Calculated results with some random noise added

approximate DFT-HSE06 predicts that a vanadium substitutional on silicon neighboring a native carbon interstitial in 4H-CSi (remark: at or just beyond a band edge in HSE06) has a (2−/−) double acceptor level above the valence band of 3.23 eV.
approximate DFT-HSE06 gives an yttrium substitutional on zirconium neighboring an yttrium substitutional on zirconium (YZr–YZr) in monoclinic O2Zr a (2−/0) transition level above the valence band of 1.62 eV.
approximate DFT-HSE06 gives a carbon substitutional on oxygen neighboring a zinc substitutional on aluminum (CO–ZnAl) in alpha-Al2O3 [R-3c] a (+/2+) double donor level above the valence band of 3.32 eV.
approximate DFT-HSE06 predicts that a tantalum substitutional on hafnium (TaHf) in polar orthorhombic HfO2 [Pca21] (remark: some electrons of Ta_Hf(-3) may be the host's own) has a (3−/−) transition level above the valence band of 5.34 eV.